Estimates, from a fitted model

Each compound, then its ML-estimated electrical resistivity ρ [μΩ cm]
La3Ir, 262
NdPt2Sn, 44.7
cubic La₀.₅₈Lu₀.₄₂Sb (Fm3̄m, No. 225), 57
TaGePt, 225
Nb4.72Cu0.05Te4, 241
Cu₂Mo, 20.5
NaPd3C, 56
SbFe, 265
CaCoIn₄, 25.6
Mn₂Ni₁₇, 9.7
Zr₂CO, 30.5
LuGa₄, 31.5
PrMn₄Al₈, 80
CeV₆Sn₆, 155
La₀.₄₂Lu₀.₅₈As, 138
BiFe, 151
MoCoP3, 108
GdNi₃C, 111
PrAl0.5Si1.5, 61
Nb2Sb0.16Si0.84C, 56
CaTlGe₃, 49.7
LaMn₂O₄, 212
Ca₃Zr₄Ge₄, 89
Na0.99Al0.98Si1.01Ga0.014, 1886
Co₃Sn₂O₂, 303
AgSe (Fm-3m), 122
Mo2Tl2C, 68
tetragonal Sn₀.₉₄In₀.₀₆ (I4/mmm, No. 139), 25.9
LiSn₁₂, 27.3
Ba₂P, 173
Be0.95Lu0.05, 14.7
LiYb₂HC₃, 108